AgKZnSiTe4 (space group I-4), Ba_K, in the growth that favours it most by ML-r²SCAN+rVV10 with HSE06 band edges (remark: further charges may be stable) => midgap formation energy 0.75 eV
Dy2Te4O11 (space group C2/c), interstitial Te, in the growth that favours it most by ML-r²SCAN with HSE06 band edges (remark: further charges may be stable) => midgap formation energy 3.67 eV
orthorhombic La2TiO5, V_O, in the growth that favours it most by ML-r²SCAN with HSE06 band edges (remark: further charges may be stable) => midgap formation energy -1.98 eV
Gd2LuBi4RhAu2O15 (space group P-4), Ca on Au's site by an ML model of the study of a defect (r²SCAN, against HSE06's band edges) (remark: further charges may be stable) => formation energy of the defect with the Fermi level at mid-gap, under growth conditions that favour it 1.36 eV
RbNaCaLu4O8 (space group Cmc21), H_i by an ML model of the study of a defect (r²SCAN, against HSE06's band edges) (remark: further charges may be stable) => formation energy of the defect with the Fermi level at mid-gap, under growth conditions that favour it 0.79 eV
Ag4CdSi2S7 (space group Cc), Ag_Cd, in the growth that favours it most by ML-r²SCAN with HSE06 band edges (remark: further charges may be stable) => midgap formation energy -0.40 eV
ZnAlPSe (space group Pmn21), Cu_Zn by an ML model of the study of a defect (r²SCAN, against HSE06's band edges, with one trapped carrier's self-interaction removed) (remark: further charges may be stable) => formation energy of the defect with the Fermi level at mid-gap, under growth conditions that favour it 0.20 eV
V2MoO8 (space group Cm), interstitial Mo, in the growth that favours it most by ML-r²SCAN with HSE06 band edges (remark: further charges may be stable) => midgap formation energy -1.64 eV
Ba3SiO (space group P-1), V_Si, in the growth that favours it most by ML-r²SCAN with HSE06 band edges (remark: further charges may be stable) => midgap formation energy 0.28 eV
Gd2Y2Si3O12 (space group I-43d), Na_i by an ML model of the study of a defect (r²SCAN, against HSE06's band edges) (remark: further charges may be stable) => formation energy of the defect with the Fermi level at mid-gap, under growth conditions that favour it 0.89 eV
Sr6SeS5 (space group C2/m), Rh_S, in the growth that favours it most by ML-r²SCAN+rVV10 with HSE06 band edges (remark: further charges may be stable) => midgap formation energy 1.71 eV
BaSr3O4 (space group Pm-3m), C on O's site by an ML model of the study of a defect (r²SCAN, against HSE06's band edges) (remark: further charges may be stable) => formation energy of the defect with the Fermi level at mid-gap, under growth conditions that favour it 3.10 eV
CdIn4S4 (space group P1), H_i, in the growth that favours it most by ML-r²SCAN with HSE06 band edges (remark: further charges may be stable) => midgap formation energy 0.97 eV
ZnSc2O4 (space group Fd-3m), Mg on Sc's site, in the growth that favours it most by ML-r²SCAN with HSE06 band edges (remark: further charges may be stable) => midgap formation energy -0.04 eV
MgBeSi2P4 (space group I-4), Li_Be, in the growth that favours it most by ML-r²SCAN with HSE06 band edges (remark: further charges may be stable) => midgap formation energy 0.65 eV
Tl3BSe3 (space group P21/m), N_Se, in the growth that favours it most by ML-r²SCAN+rVV10 with HSE06 band edges (remark: further charges may be stable) => midgap formation energy 3.29 eV
KLiTiS3 (space group C2/c), Mn on Li's site, in the growth that favours it most by ML-r²SCAN+rVV10 with HSE06 band edges (remark: further charges may be stable) => midgap formation energy -0.32 eV
barium tetragermanate (space group P321), Zr_Ge by an ML model of the study of a defect (r²SCAN, against HSE06's band edges) (remark: further charges may be stable) => formation energy of the defect with the Fermi level at mid-gap, under growth conditions that favour it 0.66 eV
germanium(II) oxide (space group Pca21), Nb_Ge, in the growth that favours it most by ML-r²SCAN+rVV10 with HSE06 band edges (remark: further charges may be stable) => midgap formation energy 3.58 eV
BSe (space group P-3m1), interstitial Au by an ML model of the study of a defect (r²SCAN+rVV10, against HSE06's band edges) (remark: further charges may be stable) => formation energy of the defect with the Fermi level at mid-gap, under growth conditions that favour it 4.09 eV
CdSe (space group P63mc), interstitial H by an ML model of the study of a defect (r²SCAN, against HSE06's band edges) (remark: further charges may be stable) => formation energy of the defect with the Fermi level at mid-gap, under growth conditions that favour it 1.42 eV
Sr2In2O5 (space group Ima2), V_O, in the growth that favours it most by ML-r²SCAN with HSE06 band edges (remark: further charges may be stable) => midgap formation energy -0.16 eV
BaNiNpS3 (space group Cmcm), Ba_Np, in the growth that favours it most by ML-r²SCAN with HSE06 band edges (remark: further charges may be stable) => midgap formation energy 2.29 eV